# Approximate values from a learned model for possibly hypothetical materials (not first-principles results)

calcium molybdate (space group P2/c, No. 13)
functional: ML-r2SCAN+U
mean electron mass: 3.2 m_e

Ge2MoPd2S8O6 (space group P-3)
functional: ML-r2SCAN+rVV10
mean electron mass: 2.70 m_e

TiZrCa<sub>2</sub>P<sub>4</sub>O<sub>16</sub> (space group P4/mmm, No. 123)
functional: ML-DFT-r2SCAN
mean electron mass: 6.3 m_e

C<sub>3</sub>H<sub>12</sub>LuN (space group P2<sub>1</sub>/c, No. 14)
functional: ML-r2SCAN+rVV10
mean electron mass: 1.56 m_e

GaGe<sub>3</sub>N<sub>5</sub> (space group Pna2<sub>1</sub>, No. 33)
functional: ML-DFT-r2SCAN
mean electron mass: 0.255 m_e

Ag<sub>2</sub>SbIrF<sub>8</sub> (space group P2/m, No. 10)
functional: ML-DFT-r2SCAN
mean electron mass: 1.17 m_e

C<sub>7</sub>H<sub>13</sub>Ti<sub>3</sub>O<sub>5</sub> (space group P2<sub>1</sub>, No. 4)
functional: ML-r2SCAN+rVV10
mean electron mass: 18.5 m_e

TlPbO<sub>5</sub>As (space group C2/c, No. 15)
functional: ML-DFT-r2SCAN
mean electron mass: 0.81 m_e

Be<sub>2</sub>B<sub>2</sub>O<sub>5</sub> (space group Cm, No. 8)
functional: ML-HSE06 with spin-orbit coupling where it matters, over all directions
mean electron mass: 0.64 m_e

Sr4FeO6 (space group C2/c)
functional: ML-DFT-r2SCAN
mean electron mass: 4.8 m_e

Ba<sub>2</sub>CsP<sub>5</sub> (space group Cmc2<sub>1</sub>, No. 36)
functional: ML-r2SCAN+rVV10
mean electron mass: 0.70 m_e

CuMgGaSe3 (space group Cm)
functional: ML-DFT-r2SCAN
mean electron mass: 0.134 m_e